These notes report only estimates from a machine-learned model of what the named methods would give, not calculations or measurements. Some random noise has been added.

Method: estimated HSE06; property: defect-pair binding energy; structure: the nearest-neighbour configuration of the Na interstitial and substitutional Mg on the Si site in hafnon, HfSiO4 (remark: all defects neutral); value: 6.6 eV.
Density functional theory with estimated HSE06 puts the pair stabilization energy (energy saved by combining two neutral defects into a neutral complex) for Cr occupying one Sn site and Re at a site normally held by Sn in adjacent positions in the litharge-type SnO lattice at 1.15 eV.
Estimated HSE06 defect-pair binding energy for the nearest-neighbour pair of the O monovacancy and substitutional Au on the Ga site in crystalline InGaZnO4, with Ga and Zn ordered in rows (remark: all defects neutral): about 3.0 eV.
We consider the W_Si substitutional defect as a nearest neighbour of interstitial Hf in SiC (P63mc), for which the estimated HSE06 binding energy (separated minus paired, all defects neutral) is 2.61 eV.
For the pairing energy (isolated neutral defects minus neutral pair, positive if bound) of the nearest-neighbour pair of one vanadium atom in place of a host N atom and substitutional La on the Si site in orthorhombic Si2N2O, estimated HSE06 yields 2.9 eV.
Estimated HSE06 | Cd on the Cu sublattice and the O vacancy on neighbouring sites in Cu2O | neutral complex binding energy | 1.2 eV
What does estimated HSE06 give for the association energy (energy released on pairing, with all species neutral) of an extra Mo atom between lattice sites in the first coordination shell of an interstitial Nb atom in 4H-SiC? about 3.24 eV.
Next is a defect pair in InGaZnO4 with Y occupying one In site next to Sb substituting for O (remark: all defects neutral), where estimated HSE06 puts the defect-defect binding energy at 0.2 eV.
For a defect pair in zinc-blende AlAs with Zn substituting for Al next to a vacancy left by a missing Al atom, the neutral binding energy (referenced to the two isolated neutral defects, positive if pairing is favoured) expected from estimated HSE06 is about 0.7 eV.
We consider Ca on the W sublattice directly beside a single Ag adatom in monolayer WSe2, for which the estimated HSE06 neutral-pair binding energy (positive when the pair is more stable than its separate neutral parts) is 1.91 eV.
Estimated defect-defect binding energy for an extra Mn atom between lattice sites taken up by the Te vacancy in zinc-blende CdTe (remark: all defects neutral) (estimated HSE06): 1.78 eV.
Q: What is the estimated HSE06 defect binding energy (pair and separate parts all uncharged, positive means bound) for an extra Ti atom between lattice sites paired with an extra C atom between lattice sites at nearest-neighbour distance in rutile TiO2? A: 0.1 eV.
Method: estimated HSE06; property: binding energy (drop in energy from two distant neutral defects to one neutral pair); structure: bulk 2H-WS2 in which a vacancy left by a missing S atom has captured an interstitial Ru atom; value: about 1.81 eV.
